ML estimates for known or invented materials.

| compound | symmetry | system | functional | remark | result |
|---|---|---|---|---|---|
| amorphous Sn60In21Ga19 oxide | - | - | ML-r2SCAN+rVV10 | a learned potential made the glass | density 6.47 g/cm³ |
| film of monoclinic MoO$_{2}$(10$\bar{1}$) on hexagonal SrAs(10$\bar{1}$0) | - | - | ML-r2SCAN+rVV10 with HSE06 band edges | this method failed a lab check | electron barrier 0.23 eV |
| Rb2BiAuO4 | I4/mcm | - | ML-HSE06 | - | electronic permittivity 3.86 |
| glassy Ga$_{0.08}$Te$_{0.8}$Se$_{0.12}$ | - | - | ML-r2SCAN+rVV10 | a learned potential made the glass | Young's modulus 19.6 GPa |
| Sr$_{2}$ZrTiO$_{6}$ | P4mm, tetragonal | (100) surface plane | ML-r2SCAN | - | surface energy 1.19 J/m2 |
| AgMnO$_{3}$ | Cmmm, orthorhombic | - | ML-r2SCAN+U | - | energy of formation -1.09 eV/atom |
| P-4m2 Si3Ge(210) [diamond structure (310)] on Pnma SrHfO3(001) | - | - | ML-r2SCAN+rVV10 with HSE06 band edges | - | valence offset (film less substrate) 4.27 eV |
| single-layer MoS$_{2}$ with a Dy$_{0.8}$Hf$_{0.2}$O$_{1.6}$ overlayer | - | - | ML-r2SCAN with hybrid band edges | a learned potential made the glass; this method failed a lab check; 4f levels left out | electron barrier 3.33 eV |